Approximate values from a learned model for known or invented materials (not first-principles results)

Calculations on SrMgRhZn2 (#123) with ML-r²SCAN yield a small-sphere absorption in water over the 400–700 nm range of 18.4 μm²/μm³.

With ML-r²SCAN, we obtain for CaGePt2 (#123) a small-sphere absorption in water over the 400–700 nm range of 18.0 μm²/μm³.

With ML-r2SCAN+rVV10, we obtain for BaSi2Bi2 (#166) a small-sphere absorption in water over the 400–700 nm range of 8.98 μm²/μm³.

With ML-r²SCAN, we obtain for YCu12 (#139) a small-sphere absorption in water over the 400–700 nm range of 20.9 μm²/μm³.

With ML-r²SCAN, we obtain for Sr2Cr3Cd (#166) a small-sphere absorption in water over the 400–700 nm range of 23.3 μm²/μm³.

With ML-r²SCAN, we obtain for Mg4TiLu3S8 (#166) a small-sphere absorption in water over the 400–700 nm range of 5.96 μm²/μm³.

Calculations on Y2Tl3Ga4 (Cmce) with ML-r²SCAN yield a small-sphere absorption in water over the 400–700 nm range of 11.3 μm²/μm³.

Calculations on ErNiRhPd2 (#129) with ML-r²SCAN yield a small-sphere absorption in water over the 400–700 nm range of 15.6 μm²/μm³.